Estimates for ideal, clean interfaces

[surrogate r2SCAN+rVV10] Ni(001)/BaO(110) (remark: this method failed a lab check: a work of adhesion's change between two substrates): interface separation energy = 1.4 J/m^2
[surrogate r2SCAN+rVV10] Pnma HfSi(001) on R-3m RbTbSe2(0001) (remark: this method failed a lab check: work of separation): work of separation per unit area = 0.3 J/m^2
[surrogate r2SCAN+rVV10] Pmn21 Cu3AsS4(110) on Pmn21 Cu3PSe4(110): work of separation per unit area = 0.6 J/m^2
[surrogate r2SCAN+rVV10] cubic TaC(100)/monoclinic LaVO4(001) (remark: this method failed a lab check: work of separation): work of separation per unit area = 1.5 J/m^2
[surrogate r2SCAN+rVV10] orthorhombic PtO2(010)/trigonal CaMg2As2(0001): work of separation per unit area = 1.8 J/m^2
[surrogate r2SCAN+rVV10] A15 Nb3Au(100)/α-Ti3AlC2(0001): work of separation per unit area = 4.4 J/m^2
[surrogate r2SCAN+rVV10] bcc Mo(110)/rhombohedral CaGa2As2(11-20) (remark: this method failed a lab check: work of separation): work of separation per unit area = 2.6 J/m^2
[surrogate r2SCAN+rVV10] Pm-3m ThTe(111) on I41/amd Mo2N(101): work of separation per unit area = 3.3 J/m^2
[surrogate r2SCAN+rVV10] hexagonal Nb3Se4(11-20)/cubic BAs(111)B (remark: this method failed a lab check: work of separation): work of separation per unit area = 0.8 J/m^2
[surrogate r2SCAN+rVV10] orthorhombic Ni3B(010)/tetragonal MoSi2(110): work of separation per unit area = 4.9 J/m^2
[surrogate r2SCAN+rVV10] hexagonal Zr(10-11)/hexagonal Pt2B(0001): work of separation per unit area = 4.7 J/m^2
[surrogate r2SCAN+rVV10] cubic BaZrO3(100)/cubic CdSe(100): work of separation per unit area = 1 J/m^2